Surrogate-model predictions

1. CaFe2O4-type SrIn2O4(100) covered by L12 ThRh3(111): estimated r2SCAN+rVV10 (remark: this method failed a lab check: work of separation) work of separation 2.6 J/m²
2. tetragonal Cu2CdSnS4(001) covered by monoclinic Pd7Se2(001): estimated r2SCAN+rVV10 (remark: this method failed a lab check: work of separation) work of separation 1.2 J/m²
3. Cu(111) deposited on Mn5Si3-type Ti5Si3(10−10): estimated r2SCAN+rVV10 (remark: this method has passed no lab check, and failed one on pairs that react) work of separation 3.4 J/m²
4. orthorhombic Pt2Ge3(100) covered by cubic ThN(100): estimated r2SCAN+rVV10 work of separation 2.7 J/m²
5. cubic YNiBi(110) covered by cubic Rb2S(110): estimated r2SCAN+rVV10 work of separation 0.9 J/m²
6. orthorhombic Ta5B6(111) covered by CrB-type TaB(010): estimated r2SCAN+rVV10 work of separation 5.8 J/m²
7. α-Cr2O3(01-12) covered by orthorhombic Si2N2O(110): estimated r2SCAN+rVV10 work of separation 3 J/m²
8. β′-TaRu(101) covered by B2 HoRh(100): estimated r2SCAN+rVV10 work of separation 4.3 J/m²